## FPd2Al3 (P6/mmm), (11-21) surface
ML-r2SCAN results
surface energy: 0.98 J/m2

## Fe$_3$Si/Si (111) metal-semiconductor junction
ML-r²SCAN with HSE06 band edges results
remark: this method failed a lab check
electron barrier: 0.45 eV

## RbPt2Se4 (P2/m), neutral Se vacancy, Se-rich
ML-r²SCAN+rVV10 results
formation energy: 2.00 eV

## KTaO$_3$/K$_{0.5}$Ag$_{0.5}$Ta$_{0.75}$Sb$_{0.25}$O$_3$, coherently strained to (001)-oriented PbSn$_{0.75}$Ti$_{0.25}$O$_3$
an ML model of a dielectric-dependent hybrid + spin-orbit coupling results
remark: this method failed a lab check
hole barrier from the first layer into the second: -0.02 eV